Estimated by a model fitted to DFT

Task: estimate the ML-r²SCAN+rVV10 result for the YbSi2(11-21)/LuMg(100) interface.
Answer: W_sep 3.1 J m-2

Task: estimate the ML-r²SCAN+rVV10 result for the DyH2(111)/Ti2AlC(0001) interface.
Answer: W_sep 2.59 J m-2

Q: What does ML-r²SCAN+rVV10 give for the Ta2Ni(101)/NaLuS2(10-14) interface (remark: this method failed a lab check: work of separation)?
A: The W_sep is 1.62 J m-2.

Task: estimate the ML-r²SCAN+rVV10 result for the Ge(100)/K3OI(100) interface.
Answer: W_sep 1.59 J m-2

Q: What does ML-r²SCAN+rVV10 give for the TaAs2(20-1)/tetragonal MoO2(001) interface?
A: The W_sep is 1.68 J m-2.

Task: estimate the ML-r²SCAN+rVV10 result for the NbSe3(10-1)/YB4(100) interface.
Answer: W_sep 1.18 J m-2

Q: What does ML-r²SCAN+rVV10 give for R-3c AlF3(11-20) on Fm-3m SrS(100)?
A: The W_sep is 0.63 J m-2.

Task: estimate the ML-r²SCAN+rVV10 result for I4/mcm Hf2Si(101) on Pm-3m BaZrO3(100) (remark: this method failed a lab check: work of separation).
Answer: W_sep 1.98 J m-2